ML-DFT (r2SCAN) predicts that the tantalum rhenium boride Ta$_{2}$ReB$_{2}$ (P4/mbm) has a free-carrier plasma frequency of 4.40 eV. ML-DFT (r2SCAN) predicts that intermetallic Ti$_{2}$TaCo (P4/mmm) has a free-carrier plasma frequency of 4.45 eV. ML-DFT (r2SCAN) predicts that TbZn2 (Imma) has a free-carrier plasma frequency of 4.12 eV. ML-DFT (r2SCAN) predicts that Ca3Y2Cr2As6Pd3 (P4/mmm) has a free-carrier plasma frequency of 2.81 eV. ML-r2SCAN+rVV10 gives the barium manganese iron selenide Ba$_{6}$Mn$_{4}$Fe$_{5}$Se$_{6}$ (P$\bar{3}$m1) a free-carrier plasma frequency of 1.19 eV. ML-DFT (r2SCAN) gives Sr2CaPdPt8 (R-3m) a free-carrier plasma frequency of 3.42 eV. ML-DFT (r2SCAN) predicts that the molybdenum copper phosphide Mo$_{4}$CuP$_{2}$ (P2/c) has a free-carrier plasma frequency of 3.03 eV. ML-DFT (r2SCAN) predicts that La10Al6Ga3Cu3Ni (Pmm2) has a free-carrier plasma frequency of 2.05 eV.